Surrogate-model predictions

At the estimated hybrid DFT (HSE06) level, the indium-potassium pair (In$_{\mathrm{Ga}}$–K$_{\mathrm{i}}$) in wurtzite gallium mononitride (space group P6$_3$mc) shows a binding energy E$_b$ (Fermi level at the conduction band minimum, positive = bound) of 0.08 eV. According to ML-estimated hybrid DFT (HSE06), the scandium-vacancy pair (Sc$_{\mathrm{B}}$–V$_{\mathrm{N}}$) in c-boron nitride has a binding energy E$_b$ (neutral pair from neutral constituents, positive = bound) of 3.11 eV. At the ML-hybrid DFT (HSE06) level, the manganese-zirconium pair (Mn$_{\mathrm{Hf}}$–Zr$_{\mathrm{i}}$) in monoclinic hafnium zirconate (space group Pc) (an ordered alloy) shows a binding energy E$_b$ (Mn$_{\mathrm{Hf}}$′′ + Zr$_{\mathrm{i}}^{••}$ → (Mn$_{\mathrm{Hf}}$-Zr$_{\mathrm{i}}$)$^{×}$, positive = bound) of 2.17 eV. At the surrogate hybrid DFT (HSE06) level, Ga on Be's site next to Te on O's site in wurtzite BeO (space group P63mc) (remark: shallow levels aren't counted) shows an ε(2+/+) − E$_v$ of 1.46 eV.